Machine-learning estimates, not calculations

According to ML-estimated HSE, Ti on Hf's site next to W on Hf's site in HfZrO4 (Pc) (an ordered alloy) has a binding energy E<sub>b</sub> ((Ti<sub>Hf</sub>-W<sub>Hf</sub>) (q = +3) formed from Ti<sub>Hf</sub> (q = +1) + W<sub>Hf</sub> (q = +2), positive = bound) of 0.05 eV.
At the surrogate HSE level, the Mg-vacancy pair (Mg<sub>Ga</sub>–v<sub>Ga</sub>) in zincblende GaSb (F-43m) shows a binding energy E<sub>b</sub> ((Mg<sub>Ga</sub>-v<sub>Ga</sub>) (q = -2) formed from Mg<sub>Ga</sub> (q = -1) + v<sub>Ga</sub> (q = -1), positive = bound) of 0.05 eV.